A fitted model's guesses for known or invented materials.

ML-r²SCAN+rVV10 run on TiAg4Te4 [I-42m, #121], at 300 kelvin finished: lattice heat diffusivity = 0.5 mm²/s
ML-r²SCAN+U run on Bi2AlMoO6 [R3], at 300 K finished: lattice heat diffusivity = 1.5 mm²/s
ML-r²SCAN+rVV10 run on Nb2BaF12 [P-1, #2], at 300 kelvin finished: lattice heat diffusivity = 0.35 mm²/s
ML-r²SCAN+U run on Fr2AgF6 [I4/mmm], at 300 K finished: lattice heat diffusivity = 0.5 mm²/s
ML-r²SCAN+U run on Ba4Ra2Ta3Co3O18 [P1], at 300 K finished: lattice heat diffusivity = 1.2 mm²/s
ML-r²SCAN+rVV10 run on NbCaK2Br8 [P-3m1, #164], at 300 kelvin finished: lattice heat diffusivity = 0.33 mm²/s
ML-r²SCAN run on Al2Cu2Ca3As4 [P-3m1, #164], at 300 kelvin finished: lattice heat diffusivity = 3.0 mm²/s
ML-r²SCAN+rVV10 run on MgSe2S [P-421m], at 300 K finished: lattice heat diffusivity = 1.4 mm²/s
ML-r²SCAN+rVV10 run on ScAgBaTe2Se [Cmcm, #63], at 300 kelvin finished: lattice heat diffusivity = 1.1 mm²/s
ML-r²SCAN+rVV10 run on LuRbSe2 [R-3m, #166], at 300 kelvin finished: lattice heat diffusivity = 2.6 mm²/s
ML-r²SCAN+rVV10 run on WBi2NiS7 [P2_1, #4], at 300 kelvin finished: lattice heat diffusivity = 0.8 mm²/s
ML-r²SCAN+U run on MnB2O4 [Imma, #74], at 300 kelvin finished: lattice heat diffusivity = 3.8 mm²/s
ML-r²SCAN+U run on NaY(SeO4)2 [I-4], at 300 K finished: lattice heat diffusivity = 1.1 mm²/s
ML-r²SCAN run on Sr2As2O7 [Fd-3m], at 300 K finished: lattice heat diffusivity = 1.7 mm²/s
ML-r²SCAN+rVV10 run on CrSbO3 [Pnma], at 300 K finished: lattice heat diffusivity = 1.7 mm²/s
ML-r²SCAN+rVV10 run on InAgSeS [Cc, #9], at 300 kelvin finished: lattice heat diffusivity = 0.37 mm²/s
ML-r²SCAN run on SAs2O4 [P2_1/c, #14], at 300 kelvin finished: lattice heat diffusivity = 0.7 mm²/s
ML-r²SCAN+rVV10 run on Ba2Sr2Mg2Sb3As [R3], at 300 K finished: lattice heat diffusivity = 1.5 mm²/s
ML-r²SCAN run on La4N2Te3 [C2/m, #12], at 300 kelvin finished: lattice heat diffusivity = 1.6 mm²/s
ML-r²SCAN+U run on CrGaMgO4 [Imma, #74], at 300 kelvin finished: lattice heat diffusivity = 12 mm²/s
ML-r²SCAN run on AlZnGeN3 [R3, #146], at 300 kelvin finished: lattice heat diffusivity = 23 mm²/s
ML-r²SCAN run on Gd2CaF8 [C2/m, #12], at 300 kelvin finished: lattice heat diffusivity = 0.9 mm²/s
ML-r²SCAN+rVV10 run on Ba2Sr2YSb3Te8Se6 [R3m], at 300 K finished: lattice heat diffusivity = 0.5 mm²/s
ML-r²SCAN run on IrSbS [P2_13, #198], at 300 kelvin finished: lattice heat diffusivity = 11 mm²/s
ML-r²SCAN run on ordered Al0.5In0.5PO4 [P3_121, #152], at 300 kelvin finished: lattice heat diffusivity = 0.8 mm²/s
ML-r²SCAN run on Y6RuN12 [R-3], at 300 K finished: lattice heat diffusivity = 1.6 mm²/s
ML-r²SCAN run on TiTl4O4 [Cmmm, #65], at 300 kelvin finished: lattice heat diffusivity = 0.5 mm²/s
ML-r²SCAN+rVV10 run on NbOBr3 [P-421m], at 300 K finished: lattice heat diffusivity = 1.8 mm²/s
ML-r²SCAN+rVV10 run on RbCe2PSe4S3 [Pmn21], at 300 K finished: lattice heat diffusivity = 0.4 mm²/s
ML-r²SCAN run on anhydrous magnesium sulfate [Cmcm, #63], at 300 kelvin finished: lattice heat diffusivity = 4 mm²/s
ML-r²SCAN run on strontium pyroantimonate [Fd-3m, #227], at 300 kelvin finished: lattice heat diffusivity = 3.6 mm²/s
ML-r²SCAN run on Ba3Sb2C4 [Pnna], at 300 K finished: lattice heat diffusivity = 1.1 mm²/s